Ca5NiTl3 in P63/mcm was studied in ML-r²SCAN, where its luminous transmittance T_lum for a 10 nm thin film equals 35.3 %. Within ML-r²SCAN, monoclinic Mg6PdZn in C2/m is found to have a luminous transmittance T_lum for a 10 nm thin film of 20.5 %. Within ML-r²SCAN, tetragonal AlZnIn9Co4Ge9 in P4/mmm is found to have a luminous transmittance T_lum for a 10 nm thin film of 14.3 %. monoclinic Pr2Al8IrRh3 in P2 was studied in ML-r²SCAN, where its luminous transmittance T_lum for a 10 nm thin film equals 30.2 %. Within ML-r²SCAN, tetragonal Ba3In6Sn6MoPd5 in I4/mmm is found to have a luminous transmittance T_lum for a 10 nm thin film of 25.5 %. BaRhAg3 in Cmcm was studied in ML-r²SCAN, where its luminous transmittance T_lum for a 10 nm thin film equals 30.4 %. Within ML-r²SCAN, orthorhombic InGa14P in Amm2 is found to have a luminous transmittance T_lum for a 10 nm thin film of 8.66 %. Within ML-r²SCAN, cubic RhNi4Zn in F-43m is found to have a luminous transmittance T_lum for a 10 nm thin film of 19.7 %. Within ML-r²SCAN, orthorhombic Y3Zn in Immm is found to have a luminous transmittance T_lum for a 10 nm thin film of 27.2 %. Within ML-r²SCAN, hexagonal BaSc3Zn in P6_3/mmc is found to have a luminous transmittance T_lum for a 10 nm thin film of 29.7 %. tetragonal ScSr3Zn4 in P4/mmm was studied in ML-r²SCAN, where its luminous transmittance T_lum for a 10 nm thin film equals 37.3 %. orthorhombic La4AgAu3 in Pmm2 was studied in ML-r²SCAN, where its luminous transmittance T_lum for a 10 nm thin film equals 41.5 %. tetragonal Ba2Au7Al in P-4m2 was studied in ML-r²SCAN, where its luminous transmittance T_lum for a 10 nm thin film equals 36.2 %. hexagonal ordered ReSn0.5Ge0.5 in P6_3/mmc was studied in ML-r²SCAN, where its luminous transmittance T_lum for a 10 nm thin film equals 26.9 %. Within ML-r²SCAN, Sc2InSn2 in P4/mbm is found to have a luminous transmittance T_lum for a 10 nm thin film of 20.3 %. orthorhombic ordered Mg0.5Zn0.5Rh in Cmmm was studied in ML-r²SCAN, where its luminous transmittance T_lum for a 10 nm thin film equals 33.0 %. Y2CoInGa in P4/mmm was studied in ML-r²SCAN, where its luminous transmittance T_lum for a 10 nm thin film equals 24.8 %. tetragonal TiSn2B2 in I4/mmm was studied in ML-r²SCAN, where its luminous transmittance T_lum for a 10 nm thin film equals 16.5 %. orthorhombic Pd4Au5 in Immm was studied in ML-r²SCAN, where its luminous transmittance T_lum for a 10 nm thin film equals 28.9 %. orthorhombic germanium triphosphide in Pmm2 was studied in ML-r²SCAN+rVV10, where its luminous transmittance T_lum for a 10 nm thin film equals 27.3 %. tetragonal Zr8Fe9Ge4Pt27 in P4/mmm was studied in ML-r²SCAN, where its luminous transmittance T_lum for a 10 nm thin film equals 17.3 %. orthorhombic NiIrGe2 in Pmn2_1 was studied in ML-r²SCAN, where its luminous transmittance T_lum for a 10 nm thin film equals 22.1 %. Fe2Pt3Si in P4/mmm was studied in ML-r²SCAN, where its luminous transmittance T_lum for a 10 nm thin film equals 19.2 %. Within ML-r²SCAN, orthorhombic ZrTiRu in Cmcm is found to have a luminous transmittance T_lum for a 10 nm thin film of 15.9 %. Within ML-r²SCAN, orthorhombic CaMgNi in Pnma is found to have a luminous transmittance T_lum for a 10 nm thin film of 28.0 %. Within ML-r²SCAN, orthorhombic MgCu2Ge in Cmcm is found to have a luminous transmittance T_lum for a 10 nm thin film of 25.2 %. Within ML-r²SCAN, cubic Co3O in Pm-3m is found to have a luminous transmittance T_lum for a 10 nm thin film of 21.9 %. Within ML-r²SCAN, CaZr3Co4 in R-3m is found to have a luminous transmittance T_lum for a 10 nm thin film of 22.0 %. cubic AlCoIrGa in F-43m was studied in ML-r²SCAN, where its luminous transmittance T_lum for a 10 nm thin film equals 27.1 %. Within ML-r²SCAN+rVV10, orthorhombic Sc6SnTeAs2S6 in Cmmm is found to have a luminous transmittance T_lum for a 10 nm thin film of 43.4 %. orthorhombic Sr3MgAl in Cmcm was studied in ML-r²SCAN, where its luminous transmittance T_lum for a 10 nm thin film equals 42.7 %. orthorhombic La4Al2GaSiPd2 in Pmmm was studied in ML-r²SCAN, where its luminous transmittance T_lum for a 10 nm thin film equals 28.1 %.